{"compound": "amorphous Si–As–Se–S (15 at.% Si, 41 at.% As, 9 at.% Se and 35 at.% S)", "method": "an ML model of a learned potential", "mass density (ρ) [g/cm3]": 2.99}
{"compound": "amorphous Ge–Si–Se–S (40 at.% Ge, 20 at.% Si, 27 at.% Se and 13 at.% S)", "method": "an ML model of a learned potential", "mass density (ρ) [g/cm3]": 3.81}